Estimates from a network trained on simulations for real and hypothetical materials (not calculations)

When NiSb2O3Cl2 (Pnma) is calculated with ML-r2SCAN+rVV10 (remark: without LO-TO splitting), the highest Γ-point phonon frequency is 711 1/cm.
When Nb6Al3Bi2SO20 (P-3m1) is calculated with ML-r²SCAN (remark: without LO-TO splitting), the highest Γ-point phonon frequency is 884 1/cm.
When HfSi (Pnma) is calculated with ML-r²SCAN (remark: without LO-TO splitting), the highest Γ-point phonon frequency is 404 1/cm.
When La2Sn2O7 (Fd-3m) is calculated with ML-PBEsol (remark: without LO-TO splitting), the highest Γ-point phonon frequency is 676 1/cm.